Machine-learning estimates, not calculations

ML-HSE06 predicts that hafnium-site beryllium neighboring oxygen-site phosphorus in o-HfO2 (Pca21) (remark: shallow levels aren't counted) has a (-/+) level relative to the valence band maximum of 3.21 eV.